{"compound": "amorphous Si0.51Ge0.49O0.211N1.193", "method": "ML-r2SCAN+rVV10", "remark": "a learned potential made the glass", "Young modulus [GPa]": 168}
{"compound": "amorphous 95.3WO3–4.7La2O3 (mol%)", "method": "ML-r2SCAN+rVV10", "remark": "a learned potential made the glass", "Young modulus [GPa]": 37.6}
{"compound": "amorphous In34Se66", "method": "ML-r2SCAN+rVV10", "remark": "a learned potential made the glass", "Young modulus [GPa]": 30.4}
{"compound": "amorphous Co43B50Nb4P3", "method": "ML-r²SCAN", "remark": "a learned potential made the glass; the modulus is about 15% above a fully relaxed glass's", "Young modulus [GPa]": 230}
{"compound": "amorphous As37S28Se35", "method": "ML-r2SCAN+rVV10", "remark": "a learned potential made the glass", "Young modulus [GPa]": 14.2}
{"compound": "amorphous Hf0.5Zr0.34Al0.16O1.169N0.501", "method": "ML-r2SCAN+rVV10", "remark": "a learned potential made the glass", "Young modulus [GPa]": 156}
{"compound": "W75Ir25 glass", "method": "ML-r²SCAN", "remark": "a learned potential made the glass; the modulus is about 15% above a fully relaxed glass's", "Young modulus [GPa]": 228}
{"compound": "amorphous B64Si36 at 2.351 g/cm³", "method": "ML-r2SCAN+rVV10", "remark": "a learned potential made the glass", "Young modulus [GPa]": 187}
{"compound": "amorphous Sn70Mg27Ga3 oxide", "method": "ML-r2SCAN+rVV10", "remark": "a learned potential made the glass", "Young modulus [GPa]": 130}
{"compound": "Ti73Co14Zr13 glass", "method": "ML-r²SCAN", "remark": "a learned potential made the glass; the modulus is about 15% above a fully relaxed glass's", "Young modulus [GPa]": 87}
{"compound": "amorphous Si46B35C19 (density 2.315 g/cm³)", "method": "ML-r2SCAN+rVV10", "remark": "a learned potential made the glass", "Young modulus [GPa]": 161}
{"compound": "amorphous C72Si23H5 (density 2.803 g/cm³)", "method": "ML-r2SCAN+rVV10", "remark": "a learned potential made the glass", "Young modulus [GPa]": 301}